Surrogate-model predictions

Q: What does ML-r2SCAN give for mobile interstitial Mn carrying total charge +1 in InGaAs2 (ordered zinc-blende)?
A: The long-range migration barrier is 0.4 eV.

Task: estimate the estimated r2SCAN result for vacancy-mediated arsenic diffusion in GaP (F-43m) (zinc-blende, on Ga's site, paired with a vacancy of Ga, charge -1).
Answer: migration barrier 2.49 eV

Task: estimate the ML-estimated HSE result for vanadium interstitial migration in 4H-SiC (P6$_{3}$mc, no. 186) (neutral).
Answer: migration barrier 2.85 eV

Q: What does ML-r2SCAN give for substitutional Se on the O sublattice diffusing with a O vacancy, q = 0 in SrTiO3 (tetragonal)?
A: The rate-limiting migration barrier is 2.4 eV.

Task: estimate the ML-estimated r2SCAN result for the Mn_Si–V_Si complex in the -2 charge state in Si (diamond-cubic).
Answer: diffusion barrier 1.47 eV

Task: estimate the ML-predicted HSE06 result for Ru on C moving with a neighbouring V_C [0] in C (Fd-3m) (diamond-cubic).
Answer: migration barrier 8.37 eV

Task: estimate the ML-estimated HSE06 result for the +2 state of interstitial Hf atoms in zinc-blende GaAs.
Answer: hopping barrier for long-range diffusion 1.77 eV

Task: estimate the estimated HSE06 result for C on interstitial sites in charge state 0 in ZnO (P63mc) (wurtzite).
Answer: migration barrier 1.68 eV

Q: What does ML-predicted r2SCAN give for mobile interstitial Fe [0] in Sc2O3 (Ia-3) (bixbyite)?
A: The activation energy for migration is 1.08 eV.

Task: estimate the surrogate HSE06 result for interstitial Co diffusion in MgO (Fm-3m) (rock-salt, charge +2).
Answer: long-range migration barrier 0.57 eV

Q: What does ML-predicted r2SCAN give for the As_O-V_O pair, q = +3 in La2O3 (hexagonal)?
A: The diffusion barrier is 1.67 eV.

Task: estimate the surrogate r2SCAN result for the interstitial Ge atom in charge state 0 in rutile TiO2.
Answer: migration barrier 0.85 eV

Q: What does estimated r2SCAN give for K_int in the +1 charge state in ZrO2 (tetragonal)?
A: The energy barrier for diffusion (excluding formation) is 1.62 eV.

Task: estimate the ML-estimated r2SCAN result for B(i) in the +3 charge state in Y2O3 (Ia-3) (bixbyite).
Answer: migration barrier 2.02 eV

Task: estimate the ML-HSE06 result for Si migration by the interstitial mechanism in CaF2 (Fm-3m) (fluorite-type, charge 0).
Answer: long-range migration barrier 0.81 eV

Task: estimate the surrogate r2SCAN result for interstitial Fe atoms with charge +4 in In2O3 (Ia-3) (bixbyite).
Answer: activation energy for migration 1.26 eV

Q: What does ML-estimated r2SCAN give for interstitial Al atoms, q = +1 in HfO2 (P21/c) (monoclinic)?
A: The diffusion barrier is 2.54 eV.

Q: What does surrogate r2SCAN give for Zr migration by the interstitial mechanism in LaAlO3 (R-3c) (rhombohedral, charge +4)?
A: The diffusion barrier is 2.86 eV.

Q: What does ML-estimated r2SCAN give for Au_i [-1] in YF3 (Pnma) (orthorhombic)?
A: The kinetic barrier to long-range diffusion is 0.94 eV.

Task: estimate the surrogate r2SCAN result for Br interstitial [+3] in WS2 (P63/mmc) (bulk 2H).
Answer: migration energy 1.1 eV

Q: What does estimated HSE06 give for vanadium hopping between interstitial positions in tetragonal tin(II) oxide (q=+1)?
A: The migration barrier is 0.92 eV.

Task: estimate the ML-estimated r2SCAN result for migration of interstitial P in GeO2 (P3121) (α-quartz, charge +1).
Answer: rate-limiting migration barrier 1.3 eV

Task: estimate the surrogate r2SCAN result for Ge on Cd moving with a neighbouring V_Cd with charge 0 in CdTe (zinc-blende).
Answer: diffusion barrier 1.6 eV

Q: What does ML-estimated r2SCAN give for Ti_int in charge state 0 in GaSb (F-43m) (zinc-blende)?
A: The migration energy is 1.12 eV.